Neural-network predictions for real and hypothetical materials (not calculations)

## bilayer of ZrBr
ML-r2SCAN+rVV10 results
remark: this method failed a lab check
work of separation W_sep: 0.277 J m-2